Machine-learning estimates, not calculations

Al3Sc(111) on AlN(11−20) (wurtzite structure); estimated r²SCAN+rVV10 (remark: this method failed its lab check); work of separation: 2.06 J/m²